Estimated by a model fitted to DFT

tetragonal FePt (101) with a cubic NbRh₃ (111) overlayer by estimated r2SCAN+rVV10 -> work of separation 4.65 J/m²